Estimated by a model fitted to DFT

formula & space group & system & method & remark & result \\
\hline
diamond cubic Si & Fd-3m & P on Si's site next to interstitial Cu & ML-estimated HSE & shallow levels aren't counted & transition level below conduction band (+2/+1) 0.61 eV \\
4H-SiC & P6$_{3}$mc & S$_\text{C}$-Bi$_\text{Si}$ pair & ML-HSE & shallow levels aren't counted & transition level below conduction band (+3/+1) 2.02 eV \\